According to ML-r2SCAN with HSE06 band edges, Ni on Mn's site in MnSn2O3 in Pnma (in the growth that favours it most) (remark: further charges may be stable) has a ΔH<sub>f</sub> (E<sub>F</sub> = E<sub>VBM</sub> + E<sub>g</sub>/2) of 0.82 eV. According to ML-r2SCAN with HSE06 band edges, the interface between V<sub>5</sub>Si<sub>3</sub> and c-BN(001) (remark: this method failed a lab check) has an n-SBH of 3.08 eV. At the ML-r2SCAN+rVV10 level, non-crystalline La<sub>0.55</sub>In<sub>0.32</sub>Sn<sub>0.13</sub>O<sub>1.56</sub> (remark: a learned potential made the glass) shows a Young modulus of 88 GPa. At the ML-HSE06 + SOC level, Ge0.875Sn0.125/Si0.03125Ge0.96875 on In0.15Ga0.85As(001) (remark: this method failed a lab check) shows a VBO (Ge<sub>0.875</sub>Sn<sub>0.125</sub> relative to Si<sub>0.03125</sub>Ge<sub>0.96875</sub>) of 0.18 eV. According to ML-r²SCAN, Ti<sub>7</sub>Mn<sub>7</sub>NbAs<sub>8</sub> in No. 62 has a ΔH<sub>f</sub> of -0.72 eV/atom. At the ML-r²SCAN level, the interface between Nb<sub>3</sub>Sb and 3C-SiC(001) shows an interfacial energy γ of 2.04 J/m^2. At the ML-r2SCAN+U level, La<sub>3</sub>YFe<sub>5</sub>CoO<sub>15</sub> in No. 2 shows an average electron effective mass of 3.6 m₀. According to ML-r²SCAN, non-crystalline Si<sub>0.64</sub>P<sub>0.24</sub>Al<sub>0.12</sub>O<sub>2.06</sub> (remark: a learned potential made the glass) has an ε<sub>s</sub> of 4.10. According to ML-r²SCAN, Ag<sub>8</sub>SeF<sub>6</sub> in No. 148 has an average electron effective mass of 0.36 m₀. According to ML-r²SCAN, amorphous Fe61Cu20Hf19 (remark: a learned potential made the glass) has a formation energy per atom (E<sub>form</sub>) of 0.06 eV/atom. At the ML-RPBE level, the (001) facet of BaPdIn<sub>3</sub> in No. 107 shows a NH<sub>2</sub> adsorption energy using the revised PBE functional of Hammer, Hansen and Nørskov of -0.23 eV. At the ML-r²SCAN level, NbSi<sub>3</sub> on amorphous HfO<sub>2</sub> (remark: a learned potential made the glass; this method failed a lab check) shows an effective metal work function of 3.83 eV. At the ML-r²SCAN level, ScMnCoB<sub>2</sub> in No. 119 shows a predicted band gap of 0.00 eV. At the ML model of a learned potential level, non-crystalline Si<sub>0.96</sub>Sr<sub>0.04</sub>O<sub>1.96</sub> shows a dens. of 2.28 g/cm³. According to ML-evGW0, Sr2In2Be2S in I4/mmm has a predicted band gap of 0.29 eV. According to ML-r²SCAN, copper containing dissolved rhenium at 450 kelvin has a free energy of grain boundary segregation of -0.27 eV. At the ML-r2SCAN+rVV10 level, C<sub>11</sub>H<sub>8</sub>Br<sub>2</sub> in No. 4 shows an effective mass of holes of 5.8 m₀. At the ML-r²SCAN level, amorphous SiO2/HfO2 with an oxide layer of 50% Po and 50% Pm (remark: a learned potential made the glass; this method failed a lab check; the HfO2 is largely crystalline) shows a Vth change of -0.773 V. According to ML-HSE06 + SOC, the junction between In<sub>0.1875</sub>Al<sub>0.125</sub>Ga<sub>0.6875</sub>N and CdZnO (18.75% Cd), strained to ZnO (0001) (remark: this method failed a lab check) has a CBO (Cd<sub>0.1875</sub>Zn<sub>0.8125</sub>O relative to In<sub>0.1875</sub>Al<sub>0.125</sub>Ga<sub>0.6875</sub>N) of -0.44 eV. According to ML-r²SCAN, ordered KRbBa<sub>0.5</sub>Sr<sub>0.5</sub>V<sub>4</sub>O<sub>12</sub> in No. 14 (remark: without LO-TO splitting) has an ω<sub>max</sub>(Γ) of 1019 1/cm. At the ML-HSE06 level, Ag<sub>3</sub>WO<sub>6</sub> in No. 12 shows a predicted band gap of 0.82 eV. According to ML-r²SCAN, non-crystalline silicon zirconium oxynitride (Zr/(Si+Zr) = 0.38, N/(N+O) = 0.22) (remark: a learned potential made the glass) has an ε<sub>s</sub> of 10.5. According to ML-r²SCAN, ordered Ta<sub>0.25</sub>Nb<sub>0.75</sub>Mo<sub>0.25</sub>W<sub>0.75</sub>S<sub>3</sub> in No. 99 has a ΔH<sub>f</sub> of -1.04 eV/atom. At the ML-r2SCAN+U level, K<sub>2</sub>Hg<sub>2</sub>IrO<sub>6</sub> in No. 12 shows a shear modulus of 15.9 GPa. According to ML-r²SCAN, the interface between CoSi<sub>2</sub> and InGaAs<sub>2</sub>(110) has an interfacial energy γ of 1.49 J/m^2. At the ML-r2SCAN+rVV10 with HSE06 band edges level, Na<sub>3</sub>P(10-11) on a MgAl<sub>2</sub>C<sub>2</sub>(0001) substrate shows a VBO (Na<sub>3</sub>P relative to MgAl<sub>2</sub>C<sub>2</sub>) of -0.05 eV. According to ML-r²SCAN, the (110) facet of RaPdF<sub>4</sub> in No. 36 (from the bulk band edges) has an ionization energy of 5.18 eV. According to ML-HSE06 + SOC, the junction between AlAs and AlAs, strained to In<sub>0.1875</sub>Al<sub>0.8125</sub>Sb (001) (remark: this method failed a lab check) has a VBO (first layer relative to the second layer) of 0.01 eV. At the ML-r²SCAN level, the (01-12) facet of LiLuSe<sub>2</sub> in No. 166 shows an ionization energy of 5.73 eV. According to an ML model of a dielectric-dependent hybrid + SOC, the junction between K<sub>0.5</sub>Ag<sub>0.5</sub>TaO<sub>3</sub> and BaZr<sub>0.5</sub>Sn<sub>0.5</sub>O<sub>3</sub>, strained to SrTiO<sub>3</sub> (001) (remark: this method failed a lab check) has a CBO (BaZr<sub>0.5</sub>Sn<sub>0.5</sub>O<sub>3</sub> relative to K<sub>0.5</sub>Ag<sub>0.5</sub>TaO<sub>3</sub>) of 2.63 eV. At the ML-r2SCAN+U level, LaTlCuTiO<sub>6</sub> in No. 1 (remark: without LO-TO splitting) shows an ω<sub>max</sub>(Γ) of 712 1/cm. At the ML-r²SCAN level, yttrium oxyorthosilicate (Y<sub>2</sub>SiO<sub>5</sub>) in No. 15 shows a direction-averaged coefficient of linear thermal expansion (CLTE) at room temperature of 5.6 ppm/K.